CrMoO$_{5}$ [P4$_{2}$/m] by ML-r2SCAN+U+rVV10 => modulus of rigidity 30.4 GPa
Sr$_{4}$BiO$_{7}$ [P2$_{1}$/c] by ML-r2SCAN => modulus of rigidity 42.9 GPa
La$_{2}$Sn$_{3}$Au$_{40}$S$_{30}$ [C2/c] by ML-r2SCAN => modulus of rigidity 10.3 GPa
KGeO$_{2}$ [R-3m] by ML-r2SCAN => modulus of rigidity 36.5 GPa
PbAl$_{2}$S$_{4}$ [Cccm] by ML-r2SCAN => modulus of rigidity 22.6 GPa
RuAl$_{4}$Mg [F-43m] by ML-r2SCAN => modulus of rigidity 67 GPa
Ti$_{7}$PtN$_{3}$ [P3m1] by ML-r2SCAN => modulus of rigidity 98 GPa
FeCoB$_{3}$ [Cmcm] by ML-r2SCAN => modulus of rigidity 155 GPa
Mg$_{8}$Co$_{8}$Sn$_{6}$B$_{2}$W [P1] by ML-r2SCAN => modulus of rigidity 52 GPa
Mg$_{2}$NiMn$_{3}$O$_{8}$ [C2/m] by ML-r2SCAN+U => modulus of rigidity 67 GPa
Sc$_{4}$HfNi$_{5}$ [P4/mmm] by ML-r2SCAN => modulus of rigidity 51 GPa
Lu(OF)$_{2}$Br [Pnma] by ML-r2SCAN+rVV10 => modulus of rigidity 35.3 GPa